crystal & space group & system & theory & remark & result \\
\hline
Cr(110) deposited on β-NaFeO2-structured LiGaO₂(010) & - & - & ML-r2SCAN+rVV10 with HSE06 band edges & - & n-type SBH 0.96 eV \\
Zn2P2S7 & P21/c & - & ML-DFT-r2SCAN & - & bulk modulus B 24.9 GPa \\
Fe₃O & P3̄1m & (0001) slab & ML-DFT-r2SCAN & - & electron work function 5.16 eV \\
BaTiO₃/NaSbO₃ interface, pseudomorphic on LaScO₃(001) & - & - & an ML model of a dielectric-dependent hybrid + spin-orbit coupling & this method failed a lab check & ΔEv (BaTiO₃ relative to NaSbO₃) 0.73 eV \\
GaAsSb (75% Sb)/HgMgSe (43.75% Hg) interface, pseudomorphic on GaSb(001) & - & - & ML-HSE06 + spin-orbit coupling & this method failed a lab check & ΔEv (GaAs₀.₂₅Sb₀.₇₅ relative to Hg₀.₄₃₇₅Mg₀.₅₆₂₅Se) 1.38 eV \\
Au5Ge6 & C2/m & - & ML-DFT-r2SCAN & - & electron-phonon resistivity at 300 K 53 μΩ cm \\
amorphous TiO₂/Ga₂O₃-doped Ta₂O₅ (7.7 mol% TiO₂ and 3.8 mol% Ga₂O₃) & - & - & ML-r2SCAN with HSE06's shift & a learned potential made the glass; this method failed a lab check & predicted Tauc band gap 4.63 eV \\
Re(0001) deposited on rock salt-structured BaO(110) & - & - & ML-r2SCAN+rVV10 with HSE06 band edges & - & n-type SBH 0.32 eV \\
amorphous In38Si10Te28Se24 & - & - & ML-DFT-r2SCAN & a learned potential made the glass & εs 19.2 \\
Ni₃Hf₂Si₄ & Cmce & (021) slab & ML-DFT-r2SCAN & - & specific surface energy 2.00 J/m² \\
V₃NbTa₃AsO₂₀ & Fmmm & - & ML-r2SCAN+U & - & bulk modulus B 150 GPa \\
Ni₃Ge₅Ru₄Pt₃ & Pnma & - & ML-DFT-r2SCAN & - & enthalpy of formation -0.26 eV/atom \\
cubic HfW₂(100)/cubic BeS(110) stack & - & - & ML-r2SCAN+rVV10 with HSE06 band edges & this method failed a lab check & n-type SBH 1.41 eV \\
Co₂YPrSiC & Immm & (010) slab & ML-DFT-r2SCAN & - & electron work function 3.20 eV \\
Cr5Al2C3 & R-3m & - & ML-DFT-r2SCAN & - & predicted band gap Eg 0.00 eV \\
Th₃P₄ & I4̄3d & (310) slab & ML-DFT-r2SCAN & - & specific surface energy 1.27 J/m² \\
cubic ScNi₂(100)/rhombohedral CdCl₂(0001) stack & - & - & ML-r2SCAN+rVV10 with HSE06 band edges & this method failed a lab check & n-type SBH 0.31 eV \\
Ca₀.₅Pb₀.₅SnO₃/PbZrO₃ interface, pseudomorphic on CaZrO₃(001) & - & - & an ML model of a dielectric-dependent hybrid + spin-orbit coupling & this method failed a lab check & ΔEc (PbZrO₃ relative to Ca₀.₅Pb₀.₅SnO₃) 0.15 eV \\
Bi₂In₂Au₃ & C2/m & (110) slab & ML-r2SCAN+rVV10 & - & electron work function 4.27 eV \\
CsAs₂Se₃ & Pnma & nitrogen substitutional on selenium (N_{Se}) & ML-DFT-HSE06 & further charges may be stable & (-/0) defect level above the top of the valence band 0.63 eV \\
trigonal SnS₂(0001)/tetragonal CaZnF₄(001) heterojunction & - & - & ML-r2SCAN+rVV10 with HSE06 band edges & - & ΔEv (SnS₂ relative to CaZnF₄) 2.97 eV \\
CoSn₂/GaSb(001) Schottky contact & - & - & ML-r2SCAN with HSE06 band edges & this method failed a lab check & n-type SBH 0.42 eV \\
β-(Al₀.₇₅In₀.₂₅)₂O₃/β-Al₀.₅In₀.₂₅Ga₁.₂₅O₃ interface, pseudomorphic on β-Ga₂O₃(2̄01) & - & - & an ML model of a dielectric-dependent hybrid + spin-orbit coupling & this method failed a lab check & ΔEc (β-Al₀.₅In₀.₂₅Ga₁.₂₅O₃ relative to β-Al₁.₅In₀.₅O₃) -0.73 eV \\
Co in hcp Co at 650 K & - & - & ML-DFT-r2SCAN & - & Gibbs energy of GB segregation -0.10 eV \\